{"compound": "WZr on top of a-ZrO₂", "method": "ML-DFT (r2SCAN)", "remark": "a learned potential made the glass; this method failed a lab check", "effective work function [eV]": 3.73}
{"compound": "largely disordered Zn₃Ir on top of a-HfO₂", "method": "ML-DFT (r2SCAN)", "remark": "a learned potential made the glass; this method failed a lab check", "effective work function [eV]": 4.00}
{"compound": "largely disordered NiZr on top of a-Al₂O₃", "method": "ML-DFT (r2SCAN)", "remark": "a learned potential made the glass; this method failed a lab check", "effective work function [eV]": 3.61}
{"compound": "AlCa on amorphous HfO2", "method": "ML-DFT (r2SCAN)", "remark": "a learned potential made the glass; this method failed a lab check", "effective work function [eV]": 3.23}
{"compound": "largely disordered LaNb on top of a-HfSiO₄, interfacial oxygen 2 nm⁻²", "method": "ML-DFT (r2SCAN)", "remark": "a learned potential made the glass; this method failed a lab check", "effective work function [eV]": 3.59}
{"compound": "Ca₃V on top of a-HfO₂, interfacial oxygen 2 nm⁻²", "method": "ML-DFT (r2SCAN)", "remark": "a learned potential made the glass; this method failed a lab check", "effective work function [eV]": 3.29}
{"compound": "ReRu on amorphous SiO2", "method": "ML-DFT (r2SCAN)", "remark": "a learned potential made the glass; this method failed a lab check", "effective work function [eV]": 4.30}
{"compound": "Ir3Ru on amorphous ZrO2 with 7 O/nm² between them", "method": "ML-DFT (r2SCAN)", "remark": "a learned potential made the glass; this method failed a lab check", "effective work function [eV]": 5.79}
{"compound": "AlMg on top of a-ZrO₂", "method": "ML-DFT (r2SCAN)", "remark": "a learned potential made the glass; this method failed a lab check", "effective work function [eV]": 3.54}
{"compound": "CaPb on amorphous ZrO2", "method": "ML-DFT (r2SCAN)", "remark": "a learned potential made the glass; this method failed a lab check", "effective work function [eV]": 3.55}
{"compound": "RuRe on top of a-Al₂O₃", "method": "ML-DFT (r2SCAN)", "remark": "a learned potential made the glass; this method failed a lab check", "effective work function [eV]": 4.40}
{"compound": "Zn3Co on amorphous HfSiO4", "method": "ML-DFT (r2SCAN)", "remark": "a learned potential made the glass; this method failed a lab check", "effective work function [eV]": 4.03}
{"compound": "crystalline PtW on top of a-HfSiO₄, interfacial oxygen 2 nm⁻²", "method": "ML-DFT (r2SCAN)", "remark": "a learned potential made the glass; this method failed a lab check", "effective work function [eV]": 4.96}
{"compound": "crystalline MoTaC2 on amorphous HfSiO4 with 2 O/nm² between them", "method": "ML-DFT (r2SCAN)", "remark": "a learned potential made the glass; this method failed a lab check", "effective work function [eV]": 5.34}
{"compound": "Cu₃Au on top of a-ZrO₂", "method": "ML-DFT (r2SCAN)", "remark": "a learned potential made the glass; this method failed a lab check", "effective work function [eV]": 4.25}
{"compound": "largely disordered NiZr on top of a-HfSiO₄, interfacial oxygen 7 nm⁻²", "method": "ML-DFT (r2SCAN)", "remark": "a learned potential made the glass; this method failed a lab check", "effective work function [eV]": 4.03}
{"compound": "CdNb on top of a-HfSiO₄", "method": "ML-DFT (r2SCAN)", "remark": "a learned potential made the glass; this method failed a lab check", "effective work function [eV]": 3.98}
{"compound": "crystalline Ti₃AlC₄ on top of a-HfO₂, interfacial oxygen 2 nm⁻²", "method": "ML-DFT (r2SCAN)", "remark": "a learned potential made the glass; this method failed a lab check", "effective work function [eV]": 3.49}
{"compound": "Sc₃Mo on top of a-Al₂O₃", "method": "ML-DFT (r2SCAN)", "remark": "a learned potential made the glass; this method failed a lab check", "effective work function [eV]": 3.42}
{"compound": "Ta3Pt on amorphous ZrO2", "method": "ML-DFT (r2SCAN)", "remark": "a learned potential made the glass; this method failed a lab check", "effective work function [eV]": 3.97}
{"compound": "Ru₃Pt on top of a-ZrO₂", "method": "ML-DFT (r2SCAN)", "remark": "a learned potential made the glass; this method failed a lab check", "effective work function [eV]": 4.65}
{"compound": "Be₃V on top of a-HfO₂", "method": "ML-DFT (r2SCAN)", "remark": "a learned potential made the glass; this method failed a lab check", "effective work function [eV]": 3.64}
{"compound": "crystalline PdZn on top of a-SiO₂", "method": "ML-DFT (r2SCAN)", "remark": "a learned potential made the glass; this method failed a lab check", "effective work function [eV]": 4.40}
{"compound": "crystalline MgRu on top of a-Al₂O₃", "method": "ML-DFT (r2SCAN)", "remark": "a learned potential made the glass; this method failed a lab check", "effective work function [eV]": 3.79}
{"compound": "crystalline MoCoN₂ on top of a-HfSiO₄", "method": "ML-DFT (r2SCAN)", "remark": "a learned potential made the glass; this method failed a lab check", "effective work function [eV]": 4.35}
{"compound": "crystalline IrTaC₂ on top of a-Al₂O₃, interfacial oxygen 7 nm⁻²", "method": "ML-DFT (r2SCAN)", "remark": "a learned potential made the glass; this method failed a lab check", "effective work function [eV]": 4.76}
{"compound": "Pd₃Sn on top of a-SiO₂", "method": "ML-DFT (r2SCAN)", "remark": "a learned potential made the glass; this method failed a lab check", "effective work function [eV]": 4.48}
{"compound": "Bi₃Pt on top of a-HfO₂", "method": "ML-DFT (r2SCAN)", "remark": "a learned potential made the glass; this method failed a lab check", "effective work function [eV]": 4.41}
{"compound": "largely disordered AgRe on top of a-HfO₂, interfacial oxygen 7 nm⁻²", "method": "ML-DFT (r2SCAN)", "remark": "a learned potential made the glass; this method failed a lab check", "effective work function [eV]": 5.32}
{"compound": "crystalline Nb₃Re on top of a-Al₂O₃", "method": "ML-DFT (r2SCAN)", "remark": "a learned potential made the glass; this method failed a lab check", "effective work function [eV]": 4.06}
{"compound": "crystalline NiW on top of a-HfSiO₄", "method": "ML-DFT (r2SCAN)", "remark": "a learned potential made the glass; this method failed a lab check", "effective work function [eV]": 4.46}
{"compound": "crystalline NbZrC₂ on top of a-HfO₂, interfacial oxygen 4.5 nm⁻²", "method": "ML-DFT (r2SCAN)", "remark": "a learned potential made the glass; this method failed a lab check", "effective work function [eV]": 3.63}